{"compound": "CsLiAl2C14", "space_group": "P4/mmm", "method": "ML-DFT-LDA", "shear modulus of elasticity [GPa]": 69}
{"compound": "orthorhombic NiPd4Pt2", "space_group": "Cmmm", "method": "ML-r2SCAN meta-GGA", "shear modulus of elasticity [GPa]": 73}
{"compound": "ScNbN2", "space_group": "P63/mmc", "method": "ML-r2SCAN meta-GGA", "shear modulus of elasticity [GPa]": 203}
{"compound": "orthorhombic NaMg4VS8", "space_group": "Pmma", "method": "ML-r2SCAN meta-GGA", "shear modulus of elasticity [GPa]": 23.2}
{"compound": "monoclinic Ba2Co2O5", "space_group": "Cc", "method": "ML-r2SCAN meta-GGA", "shear modulus of elasticity [GPa]": 30.3}
{"compound": "SrNb2Br9F3", "space_group": "P1", "method": "ML-r2SCAN+rVV10", "shear modulus of elasticity [GPa]": 5.8}
{"compound": "Ti5InCo6Cu7Bi11", "space_group": "Cmcm", "method": "ML-r2SCAN meta-GGA", "shear modulus of elasticity [GPa]": 33.9}
{"compound": "YAgAu2Ga2", "space_group": "P-3m1", "method": "ML-r2SCAN meta-GGA", "shear modulus of elasticity [GPa]": 33.6}